Estimated by a model fitted to DFT

film of trigonal SrMg2Bi2 (0001) on hexagonal Ca5P3O12F (0001) | estimated r²SCAN+rVV10 | W_sep: 0.98 J/m^2
film of cubic Li2S (111) on hexagonal MoTe2 (0001) | estimated r²SCAN+rVV10 | W_sep: 0.29 J/m^2